Estimates for ideal, clean interfaces

* film of tetragonal V3B2 (100) on tetragonal CuBSe2 (110): ML-estimated r²SCAN+rVV10 (remark: this method failed a lab check: work of separation) work of separation W_sep 2.99 J/m2
* film of L12 VRh3 (110) on δ-NbN (100): ML-estimated r²SCAN+rVV10 work of separation W_sep 3 J/m2
* P6/mmm SrPd5(10-10) on P-62m Pd2Si(10-10): ML-estimated r²SCAN+rVV10 work of separation W_sep 3.4 J/m2
* film of tetragonal tungsten disilicide (110) on tetragonal zirconium trialuminide (101): ML-estimated r²SCAN+rVV10 work of separation W_sep 3.21 J/m2
* film of η′-Cu6Sn5 (001) on rhombohedral Zr3O (10-11): ML-estimated r²SCAN+rVV10 work of separation W_sep 2.91 J/m2
* film of cubic actinium dihydride (111) on hexagonal magnesium (10-10): ML-estimated r²SCAN+rVV10 work of separation W_sep 1.09 J/m2
* film of hexagonal Zr5Ge3 (10-10) on cubic copper tantalum selenide (110): ML-estimated r²SCAN+rVV10 (remark: this method failed a lab check: work of separation) work of separation W_sep 2.04 J/m2
* film of monoclinic scandium niobate (010) on tetragonal Ca2ZnN2 (001): ML-estimated r²SCAN+rVV10 work of separation W_sep 1.5 J/m2
* Pm-3m ThTe(110) on Fm-3m NaI(100): ML-estimated r²SCAN+rVV10 (remark: this method failed a lab check: work of separation) work of separation W_sep 0.4 J/m2
* Fm-3m Pt(111) on P63/mmc Zr(10-10): ML-estimated r²SCAN+rVV10 work of separation W_sep 5.73 J/m2
* osmium (0001)/Al2SiO5 (101) (andalusite structure): ML-estimated r²SCAN+rVV10 (remark: this method failed a lab check: a work of adhesion's change between two substrates) work of separation W_sep 1.05 J/m2
* film of Cu3Au-type PaIr3 (100) on tetragonal SrGa4 (101): ML-estimated r²SCAN+rVV10 work of separation W_sep 4.08 J/m2
* P63/mmc Mg(10-10) on Cmcm SrSn(010): ML-estimated r²SCAN+rVV10 work of separation W_sep 1.04 J/m2
* aluminum (111)/dititanium nitride (110) (anti-rutile structure): ML-estimated r²SCAN+rVV10 (remark: this method has passed no lab check, and failed one on pairs that react) work of separation W_sep 3.05 J/m2
* film of tetragonal manganese aluminum (001) on tetragonal pentamolybdenum trisilicide (100): ML-estimated r²SCAN+rVV10 work of separation W_sep 4.41 J/m2
* film of fcc copper (111) on orthorhombic YGe (010): ML-estimated r²SCAN+rVV10 work of separation W_sep 2.64 J/m2
* film of hexagonal cadmium sulfide (10-10) on rhombohedral KYS2 (0001): ML-estimated r²SCAN+rVV10 work of separation W_sep 0.36 J/m2
* film of cubic SnF3 (100) on monoclinic ditellurium pentoxide (001): ML-estimated r²SCAN+rVV10 work of separation W_sep 0.5 J/m2
* I4/mmm WSi2(001) on Pm-3m TiIr3(100): ML-estimated r²SCAN+rVV10 work of separation W_sep 5.37 J/m2
* film of tetragonal Ti5Te4 (100) on monoclinic cobalt monogermanide (100): ML-estimated r²SCAN+rVV10 work of separation W_sep 1.23 J/m2
* Fm-3m Ir(100) on Pm-3m RuAl(100): ML-estimated r²SCAN+rVV10 work of separation W_sep 5.65 J/m2
* film of trigonal Co2AlSi2 (0001) on hexagonal niobium disilicide (10-11): ML-estimated r²SCAN+rVV10 work of separation W_sep 3.17 J/m2
* Pm-3m RuAl(100) on P4/mbm Mo3B2(201): ML-estimated r²SCAN+rVV10 work of separation W_sep 5.54 J/m2
* R-3m PtCoO2(0001) on C2/m NbSb2(10-1): ML-estimated r²SCAN+rVV10 work of separation W_sep 3.53 J/m2
* film of trigonal lanthanum oxysulfide (0001) on trigonal Rb2PtC2 (11-20): ML-estimated r²SCAN+rVV10 work of separation W_sep 0.54 J/m2
* film of monoclinic zirconium tritelluride (001) on orthorhombic silicon disulfide (010): ML-estimated r²SCAN+rVV10 (remark: this method failed a lab check: work of separation) work of separation W_sep 0.2 J/m2
* P-3m1 Ti2O(10-10) on Fm-3m Ir(111): ML-estimated r²SCAN+rVV10 work of separation W_sep 6.23 J/m2
* film of orthorhombic LaRh (010) on trigonal lanthanum oxysulfide (0001): ML-estimated r²SCAN+rVV10 (remark: this method failed a lab check: work of separation) work of separation W_sep 0.84 J/m2
* film of L12 VRh3 (100) on tetragonal copper zinc germanium selenide (001): ML-estimated r²SCAN+rVV10 (remark: this method failed a lab check: work of separation) work of separation W_sep 2.46 J/m2
* film of CsCl-type TbZn (100) on orthorhombic ditungsten carbide (111): ML-estimated r²SCAN+rVV10 work of separation W_sep 4.05 J/m2
* film of fcc palladium (100) on defect chalcopyrite zinc aluminum selenide (100): ML-estimated r²SCAN+rVV10 (remark: this method failed a lab check: work of separation) work of separation W_sep 1.86 J/m2
* Pm-3m ErMg(110) on Pnma GeS(100): ML-estimated r²SCAN+rVV10 (remark: this method failed a lab check: work of separation) work of separation W_sep 1.97 J/m2